These calculated values have been blurred a little, so none is exact

Q: What does approximate HSE06 give for a Ga_Si substitution paired with hafnium substituting for silicon in alpha-quartz SiO2 in P3221 (remark: Ga_Si–Hf_Si(+1) has rearranged away from the named sites; the host may rearrange around Ga_Si–Hf_Si(+1))?
A: The binding energy of the pair in charge state +1 is 0.25 eV.

Task: estimate the approximate HSE06 result for a complex of the Si-on-Hf substitution and the Hf monovacancy at nearest-neighbour separation in polar orthorhombic HfO2 (remark: the host may rearrange around Si_Hf–v_Hf(0); v_Hf(0) can rearrange into a lower defect; the host may rearrange around v_Hf(0); v_Hf can rearrange into a lower defect).
Answer: binding energy in the neutral charge state 1.17 eV

Task: estimate the approximate HSE06 result for the Ga_Si-V_C complex in 4H-SiC in P63mc.
Answer: binding energy of the neutral pair 3.07 eV

Task: estimate the approximate HSE06 result for a complex of a Ge atom occupying a C site and an O_C substitution in diamond.
Answer: equilibrium binding energy at the conduction band's bottom 2.9 eV

Task: estimate the approximate HSE06 result for a single Ga interstitial as a nearest neighbour of one N atom in place of a host O atom in beta-Ga2O3 in C2/m.
Answer: pair binding energy (N_O(-1) + Ga_i(+1) → N_O–Ga_i(0)) 1.38 eV

Q: What does approximate HSE06 give for a missing In atom beside Mg in place of one Zn atom in InGaZnO4 in P2/m (an ordered alloy) (remark: the host may rearrange around Mg_Zn–v_In(0); Mg_Zn–v_In can rearrange into a lower defect; the host may rearrange around v_In(0))?
A: The binding energy (positive if they attract) (between neutral defects) is -0.43 eV.

Q: What does approximate HSE06 give for the In_Si-Li_i complex in diamond cubic Si?
A: The energy lowering upon pairing, In_Si(-1) + Li_i(+1) → In_Si–Li_i(0) is 0.56 eV.

Task: estimate the approximate HSE06 result for the Al_Hf-W_Hf complex in Hf0.5Zr0.5O2 in hafnia's polar orthorhombic form, with Hf and Zr in alternate (001) planes.
Answer: binding energy evaluated at mid-gap 0.51 eV

Task: estimate the approximate HSE06 result for a vacancy left by a missing Mg atom and Na on the Mg sublattice side by side in rock-salt MgO.
Answer: pair binding energy for a Fermi level at the conduction band's bottom -0.82 eV

Task: estimate the approximate HSE06 result for O at a site normally held by N with the Mg-on-Ga substitution as its nearest neighbour in wurtzite GaN.
Answer: Fermi-level-dependent binding energy at the valence band's top 1.19 eV

Q: What does approximate HSE06 give for the nearest-neighbour configuration of substitutional Si on the Al site and the O_N substitutional defect in 2H-AlN?
A: The complex binding energy, O_N(-1) + Si_Al(+1) → O_N–Si_Al(0) is 1.99 eV.

Task: estimate the approximate HSE06 result for the V_S-V_S complex in 2H-WS2 in P63/mmc.
Answer: E_B (neutral) 0.2 eV

Q: What does approximate HSE06 give for Be occupying one Ga site and a vacancy on the Ga sublattice side by side in zinc-blende GaAs in F-43m (remark: Be_Ga–v_Ga can rearrange into a lower defect; v_Ga can rearrange into a lower defect)?
A: The fixed-charge binding energy for Be_Ga(-1) + v_Ga(0) → Be_Ga–v_Ga(-1) is 0.14 eV.

Q: What does approximate HSE06 give for carbon at an aluminum site next to substitutional titanium on the aluminum sublattice in α-Al2O3 (remark: C_Al–Ti_Al(0) has rearranged away from the named sites)?
A: The neutral-state association energy is 1.02 eV.

Task: estimate the approximate HSE06 result for Ca at a site normally held by Zr and a single O vacancy on neighbouring sites in monoclinic ZrO2.
Answer: binding energy of the pair in charge state -1 0.72 eV

Q: What does approximate HSE06 give for N on O's site next to a vacancy of O in bixbyite Y2O3?
A: The binding energy for N_O(0) + v_O(+2) → N_O–v_O(+2) is -0.02 eV.

Task: estimate the approximate HSE06 result for one Be atom in place of a host B atom and C on the B sublattice on neighbouring sites in h-BN in P63/mmc.
Answer: binding energy (positive if they attract) (between neutral defects) 4.02 eV

Q: What does approximate HSE06 give for a nearest-neighbor pair of In at a Cd site and Ga in place of one Cd atom in sphalerite-type CdTe?
A: The binding energy (positive if they attract) (Fermi level at the conduction band's bottom) is 0.02 eV.

Task: estimate the approximate HSE06 result for zinc replacing an indium atom next to a vacant indium site in zinc-blende InP (remark: Zn_In–v_In(0) can rearrange into a lower defect; the host may rearrange around Zn_In–v_In(0); Zn_In–v_In can rearrange into a lower defect; v_In(0) can rearrange into a lower defect; the host may rearrange around v_In(0); v_In can rearrange into a lower defect).
Answer: binding energy, neutral complex from neutral partners 1.63 eV

Q: What does approximate HSE06 give for substitutional C on the Si sublattice next to a F interstitial in zinc-blende SiGe in F-43m (an ordered alloy) (remark: C_Si–F_i(-1) can rearrange into a lower defect; C_Si(0) can rearrange into a lower defect; F_i can rearrange into a lower defect)?
A: The binding energy associated with C_Si(0) + F_i(-1) → C_Si–F_i(-1) is -0.67 eV.

Task: estimate the approximate HSE06 result for the Zn_In-V_In pair in bixbyite In2O3 in Ia-3 (remark: the host may rearrange around Zn_In–v_In(+1); the host may rearrange around v_In(+1)).
Answer: binding energy (attraction positive) for Zn_In(0) + v_In(+1) → Zn_In–v_In(+1) 1.43 eV

Task: estimate the approximate HSE06 result for C in place of one Si atom next to a H_i interstitial in β-Si3N4 (remark: C_Si(-4) can rearrange into a lower defect; some electrons of C_Si(-4) may be the host's own; C_Si(-4) may not be converged).
Answer: equilibrium binding energy at the conduction band's bottom 0.81 eV